monoclinic La₄Sb₂NbS [No. 10]
functional: ML-r2SCAN+rVV10
bare plasma frequency ω_pl: 2.19 eV

InP [P63mc], interstitial F
functional: an ML model of the study of a defect (r2SCAN+rVV10, against HSE06's band edges)
remark: further charges may be stable
defect formation enthalpy at mid-gap E_F under the growth conditions most favourable to the defect: 0.94 eV

TiTaO4 [P21/c], In on Ti's site, in the growth that favours it most
functional: ML-r2SCAN with HSE06 band edges
remark: further charges may be stable
formation energy for E_F in the middle of the band gap: 0.92 eV

AuAl₂(111)/1L-WSSe (S side down)
functional: ML-r2SCAN+rVV10 with HSE06 band edges
remark: this method failed a lab check
barrier height Φ_Bn: 0.45 eV